Machine-learning estimates, not calculations

## Ag2O3(110) with a hexagonal YSi2(11-20) overlayer
ML-predicted r2SCAN+rVV10 results
remark: this method failed a lab check: work of separation
work of separation: 6.34 J/m²

## F-43m AlP(110) on I-42d ZnGeAs2(100)
ML-predicted r2SCAN+rVV10 results
work of separation: 1.19 J/m²

## TaTe4(110) with a TmIn3(100) overlayer
ML-predicted r2SCAN+rVV10 results
work of separation: 1.16 J/m²

## PtO2(010) with a Pd2B(101) overlayer
ML-predicted r2SCAN+rVV10 results
remark: this method failed a lab check: work of separation
work of separation: 2.31 J/m²

## LuS(100) with a CrB4(101) overlayer
ML-predicted r2SCAN+rVV10 results
work of separation: 2.63 J/m²

## MnBi(10-10) with a RuO2(100) overlayer
ML-predicted r2SCAN+rVV10 results
work of separation: 2.1 J/m²

## Ga4GeO8(001) with a Ti3AlC(100) overlayer
ML-predicted r2SCAN+rVV10 results
remark: this method failed a lab check: work of separation
work of separation: 2.65 J/m²

## Rb2PtS2(011) with a TaSe3(10-1) overlayer
ML-predicted r2SCAN+rVV10 results
remark: this method failed a lab check: work of separation
work of separation: 0.4 J/m²